ML estimates for real and hypothetical materials (not first-principles results).

Calculations on the (010) surface of BiMnVO5 (P-1) (from the bulk band edges) with ML-r2SCAN+U yield an ionization energy of 6.44 eV.